Surrogate-model predictions

InGaZnO4 (P2/m), Mn at an interstitial site with Nb at a site normally held by Zn as its nearest neighbour, an ordered alloy by ML-estimated HSE06 => stabilization energy of the pair in Nb_Zn(+1) + Mn_i(+1) → Nb_Zn–Mn_i(+2) 0.3 eV
monoclinic HfO2 (P21/c), interstitial Fe next to interstitial N by ML-HSE06 => complex binding energy, Fe_i(0) + N_i(-1) → Fe_i–N_i(-1) 1.17 eV